Predictions of a model fitted to DFT for possibly hypothetical materials (not first-principles results):

At the ML-r2SCAN level, Tl3YF7 (space group Cm) shows an average electron effective mass of 2.9 m_0.
At the ML-HSE06 with spin-orbit coupling where it matters, over all directions level, monoclinic Li18InGeTe4S6 (space group P21/c) (carriers: electrons) shows an average electron effective mass of 0.69 m_0.
At the ML-r2SCAN level, triclinic Rb2CdCl2F2 (space group P-1) shows an average electron effective mass of 0.54 m_0.
According to ML-r2SCAN+U, triclinic Y16WMo15O48 (space group P-1) has an average electron effective mass of 6.3 m_0.
At the ML-r2SCAN level, K4Al9Se9 (space group P-1) shows an average electron effective mass of 0.83 m_0.
At the ML-r2SCAN level, YLaSiO5 (space group Pbca) shows an average electron effective mass of 5.4 m_0.
At the ML-r2SCAN level, Ca7Al3HPb14Br14O19 (space group C2/m) shows an average electron effective mass of 0.66 m_0.
At the ML-r2SCAN+rVV10 level, C2H8Br3MnN (space group Pm) shows an average electron effective mass of 7.8 m_0.